Output of a DFT surrogate (not calculations)

crystal	symmetry	theory	spin-splitting strength α in the conduction band [eV Å]
VO2(AsO3)	I-42m, No. 121	ML-r2SCAN with spin–orbit coupling	0.0163
YZrScAg4Te6	P-43m	ML-r2SCAN with spin–orbit coupling	0.1742
lithium bromide (LiBr)	Fm-3m, No. 225	ML-r2SCAN with spin–orbit coupling	0.0000
Li6CaO4	P42/nmc, No. 137	ML-r2SCAN with spin–orbit coupling	0.0000
Cs2SeF6	I4/mmm	ML-r2SCAN with spin–orbit coupling	0.0000
CaNaAsO4	Cmcm, No. 63	ML-r2SCAN with spin–orbit coupling	0.0000
ordered Ta0.8Nb1.2SiO7	F222, No. 22	ML-r2SCAN with spin–orbit coupling	0.0681
La3Be3Bi2O6F9	P4/nmm	ML-r2SCAN with spin–orbit coupling	0.0000
RbSrIF2	Cmcm, No. 63	ML-r2SCAN with spin–orbit coupling	0.0000
CaPb2O3	Immm, No. 71	ML-r2SCAN with spin–orbit coupling	0.0000
BaIn2(P2O7)2	P-1, No. 2	ML-r2SCAN with spin–orbit coupling	0.0000
bismuth indate (BiInO3)	R-3, No. 148	ML-r2SCAN with spin–orbit coupling	0.0000
AsInO3	P-1	ML-r2SCAN with spin–orbit coupling	0.0000
Sr2Ca3P4	P21/c	ML-r2SCAN with spin–orbit coupling	0.0000
Na2NiCdF6	P21/c, No. 14	ML-r2SCAN with spin–orbit coupling	0.0000
K4Rb8Po3O12	P-1	ML-r2SCAN with spin–orbit coupling	0.0000